Machine-learning estimates, not calculations

Pd(111)/V-terminated SrVO3(001) (cubic perovskite structure) was studied in ML-predicted r2SCAN+rVV10 (remark: this method has passed no lab check, and failed one on pairs that react), where its work of separation equals 1.6 J/m2.

FePd(101) deposited on PtSi(100) was studied in ML-predicted r2SCAN+rVV10, where its work of separation equals 3.2 J/m2.